Estimates from a network trained on simulations

Calculations on Ag₂Hg₂RhV₃O₁₂(010) surface in #9 with ML-DFT (r2SCAN) yield an ionization energy of 6.20 eV. With ML-DFT (r2SCAN), we obtain for CsYCdIn₂Te₆(101̄7) surface in #166 an ionization energy of 4.95 eV.